Estimates for ideal, clean interfaces

formula	theory	remark	work of separation [J/m²]
ZrSiS(001) on top of t-HfO₂(001)	surrogate r2SCAN+rVV10	this method failed a lab check: work of separation	1.79
I-42d CuInSe2(101) on F-43m BP(111)B	surrogate r2SCAN+rVV10	-	0.89
HfSi(001) on top of TeO₂(110)	surrogate r2SCAN+rVV10	this method failed a lab check: work of separation	2.03
TiN(001)–La₂O₃(0001) interface	surrogate r2SCAN+rVV10	this method failed a lab check: a work of adhesion's change between two substrates	1.02
Mo₂C(111) on top of CdO(100)	surrogate r2SCAN+rVV10	this method failed a lab check: work of separation	2.46
Rh(111) on top of Ta₃Al₂C(110)	surrogate r2SCAN+rVV10	-	5.26
Cmc21 WP2(010) on P63/mmc Ti2GaC(0001)	surrogate r2SCAN+rVV10	-	3.83
Pnma NiSi(001) on I41/a HfGeO4(001)	surrogate r2SCAN+rVV10	this method failed a lab check: work of separation	1.33